Estimates, from a fitted model

For each compound: ML-estimated fundamental band gap [eV]; ML-estimated formation enthalpy [eV/atom]; ML-estimated thermal conductivity k [W/m·K]; ML-estimated modulus of compression [GPa]
MgMnNiO4: 1.79 -2.1 5.8 164
LaMoN3: 1.08 -1.0 7.6 161
Zr0.82W0.18S0.4Se1.6: 0.81 -1.3 3.1 42.4
Cl0.05I0.95: 1.22 -0.05 0.60 8.4
SiHg2Se4: 1.61 -0.38 0.62 40.9
Pd0.98Pt0.02Se2: 0.54 -0.28 12 42.1
TeF2 (Ibam): 3.11 -1.6 1.9 25.8
SrTmCd0.3FeCu0.7O5: 1.74 -2.5 2.6 128